Formula, Space group, Functional, Bulk modulus [GPa]
ZrSc₅Nb₃, I4/m, ML-r2SCAN meta-GGA, 81